Neural-network predictions for materials that may not exist (not calculations):

With ML-r2SCAN+rVV10, we obtain for bilayer YBr3 (remark: this method failed a lab check) a work of separation of 0.160 J/m².
Calculations on a bilayer of Ag3TeO3(OH) with ML-r2SCAN+rVV10 (remark: this method failed a lab check) yield a work of separation of 0.450 J/m².
With ML-r2SCAN+rVV10, we obtain for a bilayer of LaSnI (remark: this method failed a lab check) a work of separation of 0.246 J/m².
With ML-r2SCAN+rVV10, we obtain for a bilayer of PbBi2Te2S2 (remark: this method failed a lab check) a work of separation of 0.291 J/m².
With ML-r2SCAN+rVV10, we obtain for a bilayer of NaF(H2O)2 (remark: this method failed a lab check) a work of separation of 0.551 J/m².
With ML-r2SCAN+rVV10, we obtain for a bilayer of NbFeS4 (remark: this method failed a lab check) a work of separation of 0.353 J/m².
With ML-r2SCAN+rVV10, we obtain for bilayer V2GeSe6 (remark: this method failed a lab check) a work of separation of 0.334 J/m².
Calculations on a bilayer of TcCl3 with ML-r2SCAN+rVV10 (remark: this method failed a lab check) yield a work of separation of 0.226 J/m².
With ML-r2SCAN+rVV10, we obtain for a bilayer of SnBi2S4 (remark: this method failed a lab check) a work of separation of 0.280 J/m².
With ML-r2SCAN+rVV10, we obtain for a bilayer of ThSe2Br2 (remark: this method failed a lab check) a work of separation of 0.217 J/m².
With ML-r2SCAN+rVV10, we obtain for a bilayer of Na2Pt(OH)6 (remark: this method failed a lab check) a work of separation of 0.620 J/m².
With ML-r2SCAN+rVV10, we obtain for a bilayer of AsRuS4 (remark: this method failed a lab check) a work of separation of 0.338 J/m².
Calculations on a bilayer of GaVTe with ML-r2SCAN+rVV10 (remark: this method failed a lab check) yield a work of separation of 0.369 J/m².
With ML-r2SCAN+rVV10, we obtain for a bilayer of CuCl(OLi) (remark: this method failed a lab check) a work of separation of 0.284 J/m².
With ML-r2SCAN+rVV10, we obtain for a bilayer of MoO2F2 (remark: this method failed a lab check) a work of separation of 0.297 J/m².
Calculations on a bilayer of TaRuS4 with ML-r2SCAN+rVV10 (remark: this method failed a lab check) yield a work of separation of 0.364 J/m².
With ML-r2SCAN+rVV10, we obtain for a bilayer of NbPd2S3 (remark: this method failed a lab check) a work of separation of 0.395 J/m².
Calculations on a bilayer of Ag2TeO3 with ML-r2SCAN+rVV10 (remark: this method failed a lab check) yield a work of separation of 0.512 J/m².
With ML-r2SCAN+rVV10, we obtain for a bilayer of VTe2 (remark: this method failed a lab check) a work of separation of 0.361 J/m².
With ML-r2SCAN+rVV10, we obtain for a bilayer of PbBi2Te4 (remark: this method failed a lab check) a work of separation of 0.307 J/m².
Calculations on a bilayer of CdBr2 with ML-r2SCAN+rVV10 (remark: this method failed a lab check) yield a work of separation of 0.185 J/m².
With ML-r2SCAN+rVV10, we obtain for a bilayer of Bi2TeS2 (remark: this method failed a lab check) a work of separation of 0.278 J/m².
Calculations on a bilayer of AgIO3 with ML-r2SCAN+rVV10 (remark: this method failed a lab check) yield a work of separation of 0.739 J/m².
Calculations on bilayer Sb2BrS2 with ML-r2SCAN+rVV10 (remark: this method failed a lab check) yield a work of separation of 0.287 J/m².